Neural-network predictions for possibly hypothetical materials:

Calculations on Au₃Mo₃Al₃Mn₂Ti₁₀ in P-4m2, no. 115 with ML-r²SCAN yield a modulus of rigidity of 68 GPa.

With ML-HSE, we obtain for a C_O center in germanium dioxide (GeO₂) in P3₁21, no. 152 (remark: further charges may be stable) a donor level (1+/0) above Ev of 2.96 eV.